Machine-learning estimates, not calculations

When arsenic replacing magnesium adjacent to titanium replacing magnesium in MgO [No. 225] is calculated with ML-predicted HSE06 hybrid DFT, the binding energy (positive means attraction) for neutral defects is 1.29 eV.
When sodium replacing gallium adjacent to zirconium replacing gallium in zinc-blende GaP [No. 216] is calculated with ML-predicted HSE06 hybrid DFT, the binding energy (positive means attraction) for Na<sub>Ga</sub><sup>2-</sup> + Zr<sub>Ga</sub><sup>+</sup> → (Na<sub>Ga</sub>-Zr<sub>Ga</sub>)<sup>-</sup> is 0.82 eV.
When hafnium replacing gallium adjacent to an oxygen vacancy in InGaZnO<sub>4</sub> [No. 10] (alloy in an ordered configuration) is calculated with ML-estimated HSE06 hybrid DFT, the binding energy (positive means attraction) for Hf<sub>Ga</sub><sup>+</sup> + V<sub>O</sub><sup>2+</sup> → (Hf<sub>Ga</sub>-V<sub>O</sub>)<sup>3+</sup> is -0.69 eV.
When an iron interstitial adjacent to a nickel interstitial in rutile SnO<sub>2</sub> [No. 136] is calculated with surrogate HSE06 hybrid DFT, the binding energy (positive means attraction) for Fe<sub>i</sub><sup>+</sup> + Ni<sub>i</sub><sup>0</sup> → (Fe<sub>i</sub>-Ni<sub>i</sub>)<sup>+</sup> is 0.44 eV.
When magnesium replacing boron adjacent to scandium replacing boron in h-BN is calculated with ML-estimated HSE06 hybrid DFT, the binding energy (positive means attraction) for Mg<sub>B</sub><sup>0</sup> + Sc<sub>B</sub><sup>0</sup> → (Mg<sub>B</sub>-Sc<sub>B</sub>)<sup>0</sup> is 0.91 eV.
When Ba on Hf's site next to Fe on Hf's site in monoclinic HfO2 [P21/c] is calculated with ML-HSE06 hybrid DFT, the binding energy (positive means attraction) for Ba<sub>Hf</sub><sup>2-</sup> + Fe<sub>Hf</sub><sup>-</sup> → (Ba<sub>Hf</sub>-Fe<sub>Hf</sub>)<sup>3-</sup> is 0.07 eV.
When substitutional boron adjacent to a chlorine interstitial in diamond-cubic Ge is calculated with ML-HSE06 hybrid DFT, the binding energy (positive means attraction) for neutral defects is 1.3 eV.
We ran ML-estimated HSE06 hybrid DFT on carbon replacing zirconium adjacent to fluorine replacing oxygen in monoclinic ZrO<sub>2</sub> [No. 14] and found that its binding energy (positive means attraction) for C<sub>Zr</sub><sup>+</sup> + F<sub>O</sub><sup>+</sup> → (C<sub>Zr</sub>-F<sub>O</sub>)<sup>2+</sup> is 0.51 eV.
We ran ML-estimated HSE06 hybrid DFT on N on Si's site next to interstitial vanadium (V, which isn't a vacancy) in diamond cubic Si [Fd-3m] and found that its binding energy (positive means attraction) for N<sub>Si</sub><sup>0</sup> + vanadium<sub>i</sub><sup>+</sup> → (N<sub>Si</sub>-vanadium<sub>i</sub>)<sup>+</sup> is 1.89 eV.
We ran estimated HSE06 hybrid DFT on Ba on Al's site next to Be on Al's site in zinc-blende AlAs [F-43m] and found that its binding energy (positive means attraction) for Ba<sub>Al</sub><sup>+</sup> + Be<sub>Al</sub><sup>-</sup> → (Ba<sub>Al</sub>-Be<sub>Al</sub>)<sup>0</sup> is 0.77 eV.
When germanium replacing silicon adjacent to indium replacing silicon in 4H-SiC [No. 186] is calculated with surrogate HSE06 hybrid DFT, the binding energy (positive means attraction) for Ge<sub>Si</sub><sup>0</sup> + In<sub>Si</sub><sup>-</sup> → (Ge<sub>Si</sub>-In<sub>Si</sub>)<sup>-</sup> is -0.1 eV.
We ran ML-HSE06 hybrid DFT on tin replacing aluminum adjacent to a vanadium interstitial in alpha-Al<sub>2</sub>O<sub>3</sub> and found that its binding energy (positive means attraction) for Sn<sub>Al</sub><sup>-</sup> + vanadium<sub>i</sub><sup>-</sup> → (Sn<sub>Al</sub>-vanadium<sub>i</sub>)<sup>2-</sup> is 1.09 eV.
When germanium replacing silicon adjacent to a manganese interstitial in sinoite (Si<sub>2</sub>N<sub>2</sub>O) is calculated with ML-HSE06 hybrid DFT, the binding energy (positive means attraction) for Ge<sub>Si</sub><sup>0</sup> + Mn<sub>i</sub><sup>-</sup> → (Ge<sub>Si</sub>-Mn<sub>i</sub>)<sup>-</sup> is 1.91 eV.
When beryllium replacing indium adjacent to manganese replacing indium in bixbyite In<sub>2</sub>O<sub>3</sub> is calculated with ML-HSE06 hybrid DFT, the binding energy (positive means attraction) for Be<sub>In</sub><sup>0</sup> + Mn<sub>In</sub><sup>+</sup> → (Be<sub>In</sub>-Mn<sub>In</sub>)<sup>+</sup> is 0.58 eV.
When strontium replacing silicon adjacent to a silicon vacancy in alpha-quartz SiO<sub>2</sub> [No. 154] is calculated with ML-HSE06 hybrid DFT, the binding energy (positive means attraction) for Sr<sub>Si</sub><sup>2+</sup> + V<sub>Si</sub><sup>0</sup> → (Sr<sub>Si</sub>-V<sub>Si</sub>)<sup>2+</sup> is 4.59 eV.
We ran estimated HSE06 hybrid DFT on P on C's site next to interstitial Cu in C [Fd-3m] and found that its binding energy (positive means attraction) for P<sub>C</sub><sup>0</sup> + Cu<sub>i</sub><sup>-</sup> → (P<sub>C</sub>-Cu<sub>i</sub>)<sup>-</sup> is 1.67 eV.
We ran ML-predicted HSE06 hybrid DFT on scandium replacing indium adjacent to silicon replacing indium in zinc-blende InP and found that its binding energy (positive means attraction) for E<sub>F</sub> at midgap is -0.01 eV.
We ran estimated HSE06 hybrid DFT on La on Ti's site next to N on O's site in rutile TiO2 [P42/mnm] and found that its binding energy (positive means attraction) for La<sub>Ti</sub><sup>-</sup> + N<sub>O</sub><sup>4+</sup> → (La<sub>Ti</sub>-N<sub>O</sub>)<sup>3+</sup> is 0.39 eV.
When lanthanum replacing silicon adjacent to a hydrogen interstitial in hafnon (HfSiO<sub>4</sub>) is calculated with ML-estimated HSE06 hybrid DFT, the binding energy (positive means attraction) for La<sub>Si</sub><sup>0</sup> + H<sub>i</sub><sup>+</sup> → (La<sub>Si</sub>-H<sub>i</sub>)<sup>+</sup> is 0.68 eV.
When iodine replacing oxygen adjacent to an oxygen vacancy in ordered Hf<sub>0.5</sub>Zr<sub>0.5</sub>O<sub>2</sub> [No. 7] (alloy in an ordered configuration) is calculated with estimated HSE06 hybrid DFT, the binding energy (positive means attraction) for E<sub>F</sub> at the CBM is 1.16 eV.
We ran ML-predicted HSE06 hybrid DFT on In on Ga's site next to Sr on Ga's site in β-Ga2O3 [C2/m] and found that its binding energy (positive means attraction) for E<sub>F</sub> at midgap is -0.04 eV.
When magnesium replacing lanthanum adjacent to sulfur replacing oxygen in rhombohedral perovskite LaAlO<sub>3</sub> is calculated with estimated HSE06 hybrid DFT, the binding energy (positive means attraction) for E<sub>F</sub> at the CBM is 0.72 eV.
When magnesium replacing cerium adjacent to a nitrogen interstitial in fluorite CeO<sub>2</sub> is calculated with surrogate HSE06 hybrid DFT, the binding energy (positive means attraction) for Mg<sub>Ce</sub><sup>2-</sup> + N<sub>i</sub><sup>2+</sup> → (Mg<sub>Ce</sub>-N<sub>i</sub>)<sup>0</sup> is 1.75 eV.
We ran ML-HSE06 hybrid DFT on Li on Ga's site next to interstitial N in wurtzite GaN [P63mc] and found that its binding energy (positive means attraction) for neutral defects is 4.07 eV.
We ran estimated HSE06 hybrid DFT on silver replacing molybdenum adjacent to magnesium replacing molybdenum in molybdenite (MoS<sub>2</sub>) [No. 194] and found that its binding energy (positive means attraction) for E<sub>F</sub> at midgap is 0.66 eV.
We ran ML-estimated HSE06 hybrid DFT on gallium replacing silicon adjacent to zinc replacing germanium in zinc-blende Si<sub>0.5</sub>Ge<sub>0.5</sub> (alloy in an ordered configuration) and found that its binding energy (positive means attraction) for Ga<sub>Si</sub><sup>-</sup> + Zn<sub>Ge</sub><sup>2-</sup> → (Ga<sub>Si</sub>-Zn<sub>Ge</sub>)<sup>3-</sup> is -1 eV.
When In on Al's site next to Mg on Al's site in wurtzite AlN [P63mc] is calculated with estimated HSE06 hybrid DFT, the binding energy (positive means attraction) for In<sub>Al</sub><sup>0</sup> + Mg<sub>Al</sub><sup>-</sup> → (In<sub>Al</sub>-Mg<sub>Al</sub>)<sup>-</sup> is -0.05 eV.
We ran surrogate HSE06 hybrid DFT on fluorine replacing oxygen adjacent to a lithium interstitial in zincite (ZnO) and found that its binding energy (positive means attraction) for E<sub>F</sub> at the VBM is -0.54 eV.
We ran estimated HSE06 hybrid DFT on hafnium replacing germanium adjacent to a nickel interstitial in alpha-quartz GeO<sub>2</sub> and found that its binding energy (positive means attraction) for Hf<sub>Ge</sub><sup>0</sup> + Ni<sub>i</sub><sup>0</sup> → (Hf<sub>Ge</sub>-Ni<sub>i</sub>)<sup>0</sup> is 0.19 eV.
We ran ML-estimated HSE06 hybrid DFT on a fluorine interstitial adjacent to an iron interstitial in ZB GaAs and found that its binding energy (positive means attraction) for E<sub>F</sub> at the VBM is 0.17 eV.
We ran ML-HSE06 hybrid DFT on a lithium interstitial adjacent to the oxygen self-interstitial in bixbyite Y<sub>2</sub>O<sub>3</sub> and found that its binding energy (positive means attraction) for Li<sub>i</sub><sup>+</sup> + O<sub>i</sub><sup>+</sup> → (Li<sub>i</sub>-O<sub>i</sub>)<sup>2+</sup> is -0.22 eV.